Surrogate-model predictions

When substitutional sodium on the hafnium site paired with an oxygen interstitial (Na(Hf)–O(i)) in baddeleyite-type HfO2 is calculated with ML-estimated DFT-HSE06 (remark: shallow levels aren't counted), the ε(-3/-1) − Ev is 2.03 eV. We ran ML-predicted DFT-HSE06 on substitutional arsenic on the silicon site paired with substitutional magnesium on the carbon site (As(Si)–Mg(C)) in 4H-SiC (remark: shallow levels aren't counted) and found that its ε(-1/0) − Ev is 1.56 eV. We ran ML-DFT-HSE06 on a vacancy on the oxygen sublattice paired with a potassium interstitial (V(O)–K(i)) in θ-Al2O3 (space group C2/m) (remark: shallow levels aren't counted) and found that its ε(0/+1) − Ev is 5.48 eV.